{"compound": "ordered W0.8125Mo0.1875", "space_group": "No. 38", "method": "ML-r²SCAN", "ε″ (interband, 2 eV)": 25.8}
{"compound": "Cu1 Pt2 Sc2 Sn1", "space_group": "No. 72", "method": "ML-r²SCAN", "cohesive energy per atom with spin-orbit coupling (SOC) [eV/atom]": 5.10}
{"compound": "Hf1 La4 O10 Zr1", "space_group": "No. 1", "method": "ML-r2SCAN shifted to the HSE06 gap", "optical absorption coefficient for vertical transitions at a wavelength of 589 nm [per μm]": 0.0}
{"compound": "B6 P3 U2 Y1", "space_group": "No. 191", "method": "ML-r²SCAN", "rms electron group velocity at EF [×10⁵ m/s]": 2.48}
{"compound": "Ga1 Ir1 Ta1", "space_group": "No. 189", "method": "ML-r²SCAN", "Debye sound velocity vD [km/s]": 2.98}
{"compound": "Al1 S4 Sr1 Y1", "space_group": "No. 11", "method": "ML-r²SCAN", "width of the widest forbidden frequency range between phonon bands [1/cm]": 43}
{"compound": "Pd2 Sc5 Te1", "space_group": "No. 140", "method": "ML-r²SCAN", "width of the hyperbolic region [eV]": 0.000}
{"compound": "Ca1 Cu4 O8", "space_group": "No. 8", "method": "ML-r2SCAN+U and HSE06", "ΣI_IR [km/mol]": 5635}
{"compound": "Eu1 Ge2 Ir2", "space_group": "No. 139", "method": "ML-r²SCAN", "C44 [GPa]": 77.9}
{"compound": "V5Mn4Ru", "space_group": "P4/mmm", "method": "ML-r²SCAN", "magnetization M [Bohr magnetons per atom]": 0.073}
{"compound": "C12H17AlK4O18", "space_group": "No. 2", "method": "ML-r2SCAN+rVV10", "cohesive energy of the solid [eV/atom]": 4.82}
{"compound": "V2C on InGaAs2(001)", "method": "ML-r2SCAN with HSE06 band edges", "remark": "this method failed a lab check", "hole Schottky barrier [eV]": 0.59}
{"compound": "Sc2Zr2BiAs", "space_group": "Pm", "method": "ML-r²SCAN", "minimum Drude plasma frequency over polarization directions [eV]": 2.01}
{"compound": "I3 O1 V1", "space_group": "No. 5", "method": "ML-r2SCAN+rVV10 and r2SCAN", "average energy of the polar longitudinal-optic modes [meV]": 37.8}
{"compound": "Tl4Cu6Mo5Se20", "space_group": "R3", "method": "ML-r2SCAN+rVV10", "predicted volume deformation potential of the band gap aV [eV]": 1.37}
{"compound": "ZnGeP2", "space_group": "I-42d", "system": "Cu on Zn's site, in the growth that favours it most", "method": "ML-r2SCAN with HSE06 band edges", "remark": "further charges may be stable", "E_f(q = +1, EF = E_VBM) [eV]": 1.01}